# ML estimates (not simulated directly)

formula & space group & system & theory & result \\
\hline
Sc$_2$Cu$_{11}$Si$_2$Pd$_{13}$ & P4mm & - & ML-r²SCAN & formation energy -0.4 eV per atom \\
Ni$_2$O(SO$_4$) & C2/m & neutral S vacancy defect, S-rich regime & ML-r²SCAN & formation energy 8.2 eV \\